Surrogate-model predictions

## ZrNi3(10-10)/YSi(001)
ML-estimated r²SCAN+rVV10 results
work per unit area to separate the interface into two free surfaces: 3.3 J m⁻²